amorphous Ge22Se25Si17Te36; an ML model of a learned potential; specific mass 4.33 g/cm3
amorphous Al0.66La0.22Ti0.07Ge0.05O1.56; an ML model of a learned potential; specific mass 3.97 g/cm3